Estimates, from a fitted model

Columns: ML-estimated band-gap energy [electron-volts]; ML-estimated bulk modulus [GPa]
Bi₃AlTeO₉ [No. 173] = 2.9 89
aluminum tantalum gallium oxide Al₀.₀₄TaGa₀.₉₆O₄ = 4.6 222
Mo₀.₈₂W₀.₁₈S₀.₃Se₁.₇ = 1.6 49.5
lithium tantalum oxide LiTaO₂ = 2.3 173
C4CrHgN4 = 3.5 23.8
Li₂Pr₆Si₇O₂₄ = 6.5 117
Ge₆BN₉ = 3.4 170
Cu₂Hg₀.₂Cd₀.₈SnS₄ = 1.2 65
Cu0.3055Ag0.9165Al5.187Se7.591 = 2.8 47.2
KEr₂PS₇ = 2.9 38.0
Ge₂SiS₄ = 2.5 21.1
CaCuN2 = 1.1 92
calcium tin phosphide CaSnP₂ = 1.5 49.4
Li₀.₂₇Zn₀.₇₃Ge₁.₁Al₀.₉N₃ = 3.8 169
Cs₃Ni intermetallic = 1.9 4.59
As₁.₇₅P₀.₂₅O₃ = 4.2 21.6
Sr₂MgMo₀.₈₅Ru₀.₁₅O₆ = 1.8 140
lithium gallium telluride Li₅GaTe₄ [No. 11] = 2.0 25.7
HoSbS₄ = 1.9 46.9
AsZnS = 1.6 46.1
GaN0.9Sb0.1 = 1.9 169
selenium monoxide (SeO) = 3.1 18.6
BaNd₂ZnS₄.₉₈Se₀.₀₂ [No. 140] = 2.6 65
P0.2As0.8BrS = 2.4 13.0
Sn0.99Na0.01S = 1.1 35.3
Na₁.₂₅Li₃.₇₅NCl₂ = 3.2 32.6
In₀.₇₄Al₀.₂₆As₀.₉₅Sb₀.₀₅ = 0.9 62
MgSn₀.₀₂Si₀.₉₈P₂ = 2.2 81
europium trihydride (EuH₃) = 2.0 39.5
AlZn₂SbS₈Sn₃ = 1.9 33.9
AgZr₂P₂.₉₁As₀.₀₉O₁₂ = 5.2 103
Al₀.₁₂₁₅In₀.₅Ga₀.₃₆₅B₀.₀₁₃₅P [No. 216] = 2.0 79